Neural-network predictions for real and hypothetical materials:

With ML-HSE06, we obtain for Tl6MnTaS8 (P-43m) a predicted band-gap energy of 0.20 eV.

With ML-r²SCAN, we obtain for CaSi₂/CdTe(110) an energy per unit interface area of -0.73 J/m2.

With ML-r²SCAN with HSE06's shift, we obtain for amorphous Ta55Ga45 oxide (remark: a learned potential made the glass; this method failed a lab check) a predicted Tauc optical gap of 4.86 eV.

With ML-r²SCAN+rVV10, we obtain for melt-quenched amorphous 80.2Y₂O₃·19.8GeO₂ (remark: a learned potential made the glass) a formation energy per atom (E_form) of -3.59 eV/atom.

Calculations on a neutral Sc vacancy defect (Vac_{Sc}) in ScCoSi₂ (Pnma) (μ_Sc at the Sc-rich limit) with ML-r²SCAN yield an energy of formation of 3.73 eV.

With ML-r²SCAN+rVV10, we obtain for monolayer α-In2Se3 (octahedral In down) on NbN(100) an unrelaxed work of separation W_sep of 1.88 J/m2.

With ML-HSE06 with spin–orbit coupling, we obtain for the junction between Hg₀.₅Zn₀.₅S₀.₃₇₅Se₀.₆₂₅ and InₓGa₁₋ₓAs (x = 0.0625), (001) orientation, at the in-plane lattice constant of GaAs (remark: this method failed a lab check) a barrier height for electrons going from Hg₀.₅Zn₀.₅S₀.₃₇₅Se₀.₆₂₅ to In₀.₀₆₂₅Ga₀.₉₃₇₅As of 0.72 eV.

With ML-r²SCAN, we obtain for La₂OSe₂ (Ibam) a me* of 0.48 m_0.

Calculations on Ti₅Si₃/CdS(101̄0) with ML-r²SCAN with HSE06 band edges (remark: this method failed a lab check) yield a Schottky barrier height for electrons of 0.07 eV.

With ML-r²SCAN, we obtain for a Ca₃Pd₂Sb₂(110) slab (Pbcm) a surface energy σ of 0.81 J/m2.

With ML-r²SCAN, we obtain for a film of largely disordered AlSn on a-HfO₂ (remark: a learned potential made the glass) an unrelaxed work of separation of 1.71 J/m2.

With ML-r²SCAN+rVV10 with HSE06 band edges, we obtain for orthorhombic Ag₂BaSnS₄(100) grown on monoclinic MnPS₃(001) a barrier height for holes going from Ag₂BaSnS₄ to MnPS₃ of 1.50 eV.